AlNSrTa₂ [#123] / ML-DFT (r2SCAN) / unscreened Drude plasma energy: 3.31 eV
SrMg2In [Cmcm] / ML-DFT (r2SCAN) / unscreened Drude plasma energy: 3.64 eV
NbNiPtSe [#132] / ML-DFT (r2SCAN) / unscreened Drude plasma energy: 3.84 eV
AgAl₁₁La [#12] / ML-DFT (r2SCAN) / unscreened Drude plasma energy: 6.26 eV
La4AgTe3 [Cmmm] / ML-r2SCAN+rVV10 / unscreened Drude plasma energy: 2.49 eV
AuSbY [#156] / ML-DFT (r2SCAN) / unscreened Drude plasma energy: 4.18 eV
NiFeGa2 [Fm-3m] / ML-DFT (r2SCAN) / unscreened Drude plasma energy: 3.67 eV
Ge5YSb4 [P4/mmm] / ML-DFT (r2SCAN) / unscreened Drude plasma energy: 6.90 eV
Au₅Ir₄Pt₅Sr₄ [#65] / ML-DFT (r2SCAN) / unscreened Drude plasma energy: 3.13 eV
S₁₆ScTi₈ [#164] / ML-r2SCAN+rVV10 / unscreened Drude plasma energy: 2.09 eV
SrMo4O12 [Im-3m] / ML-r2SCAN+U / unscreened Drude plasma energy: 4.32 eV
IrLa₂Rh₅Sc₂ [#166] / ML-DFT (r2SCAN) / unscreened Drude plasma energy: 3.10 eV
Mn₄NbSc [#160] / ML-DFT (r2SCAN) / unscreened Drude plasma energy: 3.08 eV
LaYGePd6 [Amm2] / ML-DFT (r2SCAN) / unscreened Drude plasma energy: 3.50 eV
CoGePd₆ [#139] / ML-DFT (r2SCAN) / unscreened Drude plasma energy: 4.53 eV
LiPaPd₆ [#123] / ML-DFT (r2SCAN) / unscreened Drude plasma energy: 3.80 eV
La₂Rh₃Si [#166] / ML-DFT (r2SCAN) / unscreened Drude plasma energy: 4.49 eV
Ni₂RhSn [#123] / ML-DFT (r2SCAN) / unscreened Drude plasma energy: 3.72 eV
Ga₅In₂La [#71] / ML-DFT (r2SCAN) / unscreened Drude plasma energy: 5.38 eV
BaIn₂Ni [#63] / ML-DFT (r2SCAN) / unscreened Drude plasma energy: 3.67 eV
Ga₂Rh₅Sc₂W [#127] / ML-DFT (r2SCAN) / unscreened Drude plasma energy: 3.37 eV
TaIr14Fe [I4/mmm] / ML-DFT (r2SCAN) / unscreened Drude plasma energy: 5.00 eV
Cu₄FeMo₂Zn [#123] / ML-DFT (r2SCAN) / unscreened Drude plasma energy: 3.82 eV
Al₄La₂NiPt [#38] / ML-DFT (r2SCAN) / unscreened Drude plasma energy: 3.51 eV